{"formula": "Au1 Bi4 Ni1 Sn2", "sg": "P3m1", "xc": "ML-r2SCAN+rVV10", "V/N [Å3/atom]": 27}